# Approximate values from a learned model (not first-principles results)

chalcopyrite BeGeP2, phosphorus-on-germanium antisite defect (P_{Ge})
functional: ML-r2SCAN with HSE06 band edges
remark: further charges may be stable
transition level below conduction band (+1/0): 0.10 eV